Estimates, from a fitted model

# ML-estimated band gap [electronvolts]; ML-estimated average volume per atom [Å³]
K2 Li3 S7 Sb3 2.11 24.3
Ag3 S2 Se2 V1 1.21 24.9
CsTb2RbSe4 2.87 31.5
Mo₀.₈₂W₀.₁₈S₀.₁₆Se₁.₈₄ 1.57 19.87
K₀.₀₂Tl₁.₉₈WO₄ 3.42 19.32
triclinic Li1 Mo2 O8 Pr1 (#2) 3.64 13.68
Al1 Ge1 H1 Zn1 1.12 16.05
Cr2 Ni3 S6 Te1 Tl2 0.59 19.22
Ba2 Hf1 S6 Sn1 1.65 24.5
Ho5GaS9 2.69 22.0
Cr3 K3 O26 Se6 Si1 2.88 14.26
tetragonal Ce₀.₃Y₀.₇FeAsO (#129) 0.19 16.07
Nb2 Se9 Sn3 0.83 24.8
CaZrO₀.₉₃S₂.₀₇ 2.60 18.68
Be1 Cr4 Fe2 Se9 0.79 19.17
Be1 Cl4 Hg3 Se2 2.65 26.1
Se2 Tb1 Tl1 1.45 28.7
Al₁.₆₉ZnGa₀.₃₁O₄ 6.10 9.61
La4 O12 Sn3 4.34 13.90
hexagonal Lu1 O2 (#191) 4.68 11.87
Sr₀.₆Na₀.₄Si 0.72 26.1
Ga1 La1 O8 V2 3.01 13.08
Al2 Se6 Si1 Sr1 3.16 25.2
Ce3 Cl2 O3 2.34 19.19
hexagonal B₀.₁Ga₀.₉N (#186) 3.52 10.95
W2SrSe2O11 3.65 14.69
Co1 La1 Se3 0.39 21.8
H4 K2 Mo1 O6 4.34 13.49
CaZnO2 4.38 12.37
NaTa3Mo2O12 1.93 12.00
Ba1 Li2 O6 Si2 7.08 12.23
Ba1 Sr2 Te3 3.32 38.6